Neural-network predictions (not simulated directly):

Formula & Space group & System & Functional & Remark & Result \\
\hline
melt-quenched amorphous Al$_{17}$Hf$_{14.5}$Si$_{4.7}$O$_{63.8}$ & - & - & ML-r2SCAN+rVV10 & a learned potential made the glass & density 6.0 g/cc \\
Ca0.5Pb0.5Zr0.75Sn0.25O3/LaSc0.5In0.5O3 on Ba0.5Ca0.5HfO3(001) & - & - & an ML model of a dielectric-dependent hybrid + spin-orbit coupling & this method failed a lab check & valence band offset E$_{v}$(Ca$_{0.5}$Pb$_{0.5}$Zr$_{0.75}$Sn$_{0.25}$O$_{3}$) − E$_{v}$(LaSc$_{0.5}$In$_{0.5}$O$_{3}$) 0.9 eV \\
Cu$_{2}$CoGaO$_{4}$(11$\bar{2}$0) surface & P$\bar{3}$m1 & - & ML-r²SCAN & - & E$_{vac}$ − E$_{VBM}$ 4.8 eV \\
Sc$_{3}$AlO$_{2}$ & R$\bar{3}$m & - & ML-r²SCAN & - & bulk modulus B 124 GPa \\
W$_{5}$Nb$_{2}$(11$\bar{2}$1) surface & P6/mmm & - & ML-r²SCAN & - & vacuum work function 4.2 eV \\
Ba$_{2}$HgIrO$_{6}$ & Cmmm & - & ML-r²SCAN & - & modulus of elasticity in shear 30 GPa \\
Zn$_{3}$Al$_{2}$Si$_{6}$O$_{18}$ & Cccm & - & ML-r²SCAN & - & static relative permittivity 5.0 \\
monolayer HfSe2 on Ti2CCl2 & - & - & ML-r2SCAN+rVV10 & - & unrelaxed work of adhesion 0.2 J/m^2 \\
Rb$_{4}$Sb$_{2}$IBr$_{2}$Cl$_{9}$(213) surface & I$\bar{4}$m2 & - & ML-r²SCAN & - & surface energy per unit area 0.1 J/m^2 \\
B impurity in Al at T = 550 K & - & - & ML-r²SCAN & - & grain boundary segregation free energy -0.8 eV \\
R-3m MgAl2Se4(0001) on Pn-3m Ag2O(100) & - & - & ML-r2SCAN+rVV10 & this method failed a lab check & W$_{sep}$ 0.6 J/m^2 \\
melt-quenched amorphous Si$_{28.3}$La$_{8.8}$Y$_{1.1}$O$_{42.7}$N$_{19.2}$ & - & - & ML-r²SCAN & a learned potential made the glass & predicted band gap E$_{g}$ including band-tail states 3.4 eV \\
hexagonal Ti$_{2}$AlN(0001)/hexagonal AlN(11$\bar{2}$0) interface & - & - & ML-r2SCAN+rVV10 & this method failed a lab check & W$_{sep}$ 3.1 J/m^2 \\
Ra$_{2}$Mg$_{4}$Ge$_{2}$Sb$_{5}$As$_{3}$ & Pbcn & Sc replacing Ra & ML-DD-RSH-CAM & further charges may be stable & ε(+/0) − E$_{v}$ 0.9 eV \\
Pd4Ba3 & Immm & - & ML-r²SCAN & - & plasma energy ħω_p 2.1 eV \\
interface of KTa$_{x}$Sb$_{1-x}$O$_{3}$ (x = 0.25) with BaSnO$_{3}$, strained to LaInO$_{3}$ (001) & - & - & an ML model of a dielectric-dependent hybrid + spin-orbit coupling & this method failed a lab check & valence band offset E$_{v}$(KTa$_{0.25}$Sb$_{0.75}$O$_{3}$) − E$_{v}$(BaSnO$_{3}$) 0.2 eV \\
AlMg$_{2}$Ga$_{2}$ & I4/mmm & - & ML-r²SCAN & - & resistivity ρ at 300 K 11 μΩ-cm \\
amorphous Si83B9Ba8 oxynitride with 49% N & - & - & ML-r2SCAN+rVV10 & a learned potential made the glass & ΔE$_{form}$ -2.0 eV per atom \\
Ti$_{4}$ZnN$_{2}$(010) surface & Cmcm & - & ML-r²SCAN & - & surface energy per unit area 2.4 J/m^2 \\
RbBa$_{2}$V$_{2}$F$_{11}$ & I4/mmm & - & ML-r2SCAN+U & - & bulk modulus B 51 GPa \\
BiCo$_{7}$Te$_{16}$ & P4 & - & ML-r²SCAN & - & ΔH$_{f}$ -0.1 eV per atom \\
Fm-3m Pd(111) on P-3m1 CaMg2Sb2(0001) & - & - & ML-r2SCAN+rVV10 with HSE06 band edges & this method failed a lab check & n-type Schottky barrier 0.6 eV \\
interface of KNbO$_{3}$ with LaGa$_{x}$Sc$_{1-x}$O$_{3}$ (x = 0.5), strained to LaScO$_{3}$ (001) & - & - & an ML model of a dielectric-dependent hybrid + spin-orbit coupling & this method failed a lab check & valence band offset E$_{v}$(KNbO$_{3}$) − E$_{v}$(LaGa$_{0.5}$Sc$_{0.5}$O$_{3}$) 0.3 eV \\
Zr$_{5}$Te$_{2}$P$_{2}$ & R$\bar{3}$m & - & ML-r²SCAN & - & modulus of elasticity in shear 59 GPa \\
melt-quenched amorphous Hf$_{18.7}$Si$_{7.1}$Ta$_{6.5}$O$_{67.7}$ & - & - & ML-r²SCAN & a learned potential made the glass & static dielectric constant 14 \\
TaLaN$_{2}$ & P4/mmm & La_Ta + Ta_La antisite pair, charge: 0 & ML-r²SCAN & - & ΔE for site exchange of a nearby atom pair 2.6 eV \\
amorphous Ir54La46 oxide & - & - & ML-r2SCAN+rVV10 & a learned potential made the glass & ΔE$_{form}$ -2.5 eV per atom \\
monoclinic ZrTe$_{3}$(001)/cubic Ag$_{2}$O(100) interface & - & - & ML-r2SCAN+rVV10 & this method failed a lab check & W$_{sep}$ 0.8 J/m^2 \\
Gd$_{3}$YTe$_{10}$O$_{26}$ & R$\bar{3}$m & - & ML-r2SCAN+rVV10 & - & hole eff. mass 4 m₀ \\
Pt$_{3}$Te$_{2}$(10$\bar{1}$1) surface & R32 & - & an ML model of the study of adsorption in HSE06+D4 (starting from r2SCAN's structures) & - & H adsorption energy (HSE06+D4) -0.2 eV \\
AlZr$_{6}$O$_{8}$ & Fm$\bar{3}$m & - & ML-r²SCAN & - & ΔH$_{f}$ -2.9 eV per atom \\
interface of GaSb with Al$_{0.3125}$Ga$_{0.6875}$As$_{0.4375}$Sb$_{0.5625}$, strained to InP (001) & - & - & ML-HSE06 + spin-orbit coupling & this method failed a lab check & valence band offset E$_{v}$(GaSb) − E$_{v}$(Al$_{0.3125}$Ga$_{0.6875}$As$_{0.4375}$Sb$_{0.5625}$) 0.5 eV \\